Estimates for ideal, clean interfaces

Crystal & Method & Remark & Work of separation [J/m²] \\
\hline
Au(001)–TiSi$_{2}$(001) (C49 structure) interface & estimated r²SCAN+rVV10 & this method has passed no lab check, and failed one on pairs that react & 2.69 \\
film of P$\bar{3}$m1 Ag$_{2}$F(10$\bar{1}$0) on P$\bar{6}$m2 TaN(10$\bar{1}$1) & estimated r²SCAN+rVV10 & - & 3.65 \\